Properties predicted by machine learning for materials that may not exist (not simulated directly).

Within ML-r²SCAN+rVV10, Zr(SeO₃)₂ (P-3, No. 147) (remark: without LO-TO splitting) is found to have a highest phonon wavenumber at q = 0 (without LO–TO splitting) of 918 1/cm. Within ML-r2SCAN, Hf₆Zn₇ (R-3m, No. 166) (remark: without LO-TO splitting) is found to have a highest phonon wavenumber at q = 0 (without LO–TO splitting) of 241 1/cm.